Machine-learning estimates, not calculations

ML-estimated r2SCAN+rVV10 run on LaH2(111)/Ru4Si3(001) finished: work of separation = 2.45 J/m²
ML-estimated r2SCAN+rVV10 run on PrPt2(100)/Cu2CdSiTe4(001) (remark: this method failed a lab check: work of separation) finished: work of separation = 1.71 J/m²
ML-estimated r2SCAN+rVV10 run on TaP(001)/Pd(111) finished: work of separation = 5.67 J/m²
ML-estimated r2SCAN+rVV10 run on P63/mmc Dy(10-10) on Fm-3m MgS(100) (remark: this method failed a lab check: work of separation) finished: work of separation = 1.03 J/m²
ML-estimated r2SCAN+rVV10 run on P63/mmc Ru(10-10) on C2/c BiO2(001) (remark: this method failed a lab check: work of separation) finished: work of separation = 2.89 J/m²
ML-estimated r2SCAN+rVV10 run on Cd(0001)/ScNbO4(010) (remark: this method failed a lab check: work of separation) finished: work of separation = 0.51 J/m²
ML-estimated r2SCAN+rVV10 run on LuRh2(100)/Nb3Sn(100) finished: work of separation = 4.89 J/m²
ML-estimated r2SCAN+rVV10 run on Ta2C(0001)/CaTi2O4(001) finished: work of separation = 2.64 J/m²
ML-estimated r2SCAN+rVV10 run on Fd-3m LiZn(111) on P-3m1 MgI2(0001) (remark: this method failed a lab check: work of separation) finished: work of separation = 0.3 J/m²
ML-estimated r2SCAN+rVV10 run on Ca(100)/TaO2(110) finished: work of separation = 1.88 J/m²
ML-estimated r2SCAN+rVV10 run on Ni3Sn4(001)/Ag2SO4(011) (remark: this method failed a lab check: work of separation) finished: work of separation = 1.17 J/m²
ML-estimated r2SCAN+rVV10 run on Rh(111)/hexagonal MoS2(0001) (remark: this method failed a lab check: work of separation) finished: work of separation = 1.67 J/m²
ML-estimated r2SCAN+rVV10 run on F-43m CdS(110) on Pca21 HfO2(110) finished: work of separation = 0.98 J/m²
ML-estimated r2SCAN+rVV10 run on Pm-3m HfIr3(110) on Fm-3m Au(100) finished: work of separation = 3.73 J/m²
ML-estimated r2SCAN+rVV10 run on Sb2Te(0001)/Dy2O2Te(102) (remark: this method failed a lab check: work of separation) finished: work of separation = 0.31 J/m²
ML-estimated r2SCAN+rVV10 run on CdSnAs2(110)/InAs(110) finished: work of separation = 1.34 J/m²